Properties predicted by machine learning for real and hypothetical materials

We ran ML-r2SCAN+rVV10 on Ti7V3 [Cmmm, no. 65] and found that its Young's modulus (Y) is 106 GPa.
We ran ML-r²SCAN on CaIrAl4Si2 [P4/mmm] and found that its Young's modulus (Y) is 144 GPa.
We ran ML-r2SCAN+rVV10 on Te5H4CuSe4 [P41212] and found that its Young's modulus (Y) is 26 GPa.
We ran ML-r²SCAN on Al4Ag2HfSc [Amm2, no. 38] and found that its Young's modulus (Y) is 145 GPa.